Values estimated by a neural network for possibly hypothetical materials

ML-BEEF-vdW, on RPBE's structures run on MgV6O15(010) surface [P1, #1] finished: BEEF-vdW adsorption energy of CO = -0.46 eV
ML-RPBE run on Mg4Ir6O19(100) surface [I23, #197] finished: O adsorption energy (RPBE) = 1.69 eV
ML-r2SCAN run on V12PtGa3(001) surface [Pmmm, #47] finished: r²SCAN ΔE_ads(H) = -1.14 eV
ML-RPBE run on Zr3SnSe(013) surface [Pnma, #62] finished: C adsorption energy (RPBE) = 0.95 eV
ML-r2SCAN run on Fe3PtSb [P213], (100) surface finished: r²SCAN ΔE_ads(Cl) = -1.44 eV
an ML model of the study of adsorption in HSE06+D4 (starting from r2SCAN's structures) run on Yb3Ni7B2(0001) surface [P63/mmc, #194] finished: S* adsorption energy ΔE_ads (hybrid DFT, HSE06+D4) = -2.92 eV
ML-RPBE run on Zr2Sb(001) surface [P4/nmm, #129] finished: NH adsorption energy (RPBE) = -0.37 eV
ML-r2SCAN run on SYCuAs2(11-20) surface [P63mc, #186] finished: r²SCAN ΔE_ads(F) = -1.45 eV
an ML model of the study of adsorption in HSE06 (starting from r2SCAN's structures) run on Ba2CaWO6 [Fm-3m], (111) surface finished: H adsorption energy (HSE06) = 0.09 eV
an ML model of the study of adsorption in HSE06+D4 (starting from r2SCAN's structures) run on V3Nb6O11 [P-3m1], (0001) surface finished: H* adsorption energy ΔE_ads (hybrid DFT, HSE06+D4) = -0.86 eV
ML-RPBE run on HoNi2In3 [Cmcm], (010) surface finished: N adsorption energy (RPBE) = -0.37 eV
ML-r2SCAN run on Pt4Sb3As(0001) surface [P-6m2, #187] finished: r²SCAN ΔE_ads(H) = -0.16 eV
an ML model of the study of adsorption in HSE06+D4 (starting from r2SCAN's structures) run on Ir2AlC(10-10) surface [P63/mmc, #194] finished: O* adsorption energy ΔE_ads (hybrid DFT, HSE06+D4) = -0.40 eV
ML-RPBE run on Ta4AlC2 [Cmcm], (130) surface finished: OH adsorption energy (RPBE) = -1.51 eV
an ML model of the study of adsorption in HSE06+D4 (starting from r2SCAN's structures) run on Ni3Al2 [P4/m], (121) surface finished: S* adsorption energy ΔE_ads (hybrid DFT, HSE06+D4) = -2.10 eV
ML-r2SCAN run on CaYCo [C2/m], (20-1) surface finished: CH3 adsorption energy (r2SCAN) = -0.03 eV
ML-RPBE run on Tc3O2(01-12) surface [R32, #155] finished: OH adsorption energy (RPBE) = -0.32 eV
an ML model of the study of adsorption in HSE06+D4 (starting from r2SCAN+rVV10's structures) run on Ir3H2(130) surface [Cmcm, #63] finished: HSE06-D4 adsorption energy of COOH = -1.75 eV
ML-RPBE run on LiSb3S6(110) surface [I41/amd, #141] finished: H adsorption energy (RPBE) = 0.00 eV
ML-RPBE run on Ni(110) surface [P4132, #213] finished: O adsorption energy (RPBE) = 0.18 eV
ML-r2SCAN run on F6Ir3Cu(31-1) surface [P21/m, #11] finished: r²SCAN ΔE_ads(H) = -0.67 eV
ML-r2SCAN run on NiIn3(110) surface [Pnma, #62] finished: r²SCAN ΔE_ads(N) = 0.79 eV
ML-RPBE run on Zn5HgAs(010) surface [Cm, #8] finished: H adsorption energy (RPBE) = 0.26 eV
an ML model of the study of adsorption in HSE06+D4 (starting from r2SCAN's structures) run on Cu4NiIn3Te8(121) surface [P-4, #81] finished: H* adsorption energy ΔE_ads (hybrid DFT, HSE06+D4) = -0.14 eV
ML-r2SCAN run on Ni6Au2NS(01-15) surface [R-3m, #166] finished: r²SCAN ΔE_ads(O) = 0.36 eV
ML-RPBE run on Rh4Pt2Be5(010) surface [Cmmm, #65] finished: N adsorption energy (RPBE) = -0.17 eV
ML-r2SCAN run on La16Zn7Si21NiGe3(10-1) surface [Pm, #6] finished: r²SCAN ΔE_ads(H) = -0.54 eV
ML-RPBE run on KIr4Al4(01-12) surface [R-3m, #166] finished: CH3 adsorption energy (RPBE) = 0.56 eV
an ML model of the study of adsorption in HSE06+D4 (starting from r2SCAN's structures) run on PtMg(11-20) surface [P63/mmc, #194] finished: H* adsorption energy ΔE_ads (hybrid DFT, HSE06+D4) = -0.75 eV
ML-r2SCAN run on MnFe4PB2(001) surface [I4/mcm, #140] finished: HCOO adsorption energy (r2SCAN) = -1.93 eV
an ML model of the study of adsorption in HSE06+D4 (starting from r2SCAN's structures) run on CdLaO3(0001) surface [R-3, #148] finished: HSE06-D4 adsorption energy of CO = -0.73 eV
an ML model of the study of adsorption in HSE06 (starting from r2SCAN's structures) run on KAsO3(100) surface [P212121, #19] finished: ΔE_ads(OH) at the HSE06 level = 2.33 eV